CIr2O6 in P42/mnm; ML-r²SCAN; Young's modulus (Y) 279 GPa
MgTiSiO$_{5}$ in C2/c; ML-r2SCAN+U; Young's modulus (Y) 206 GPa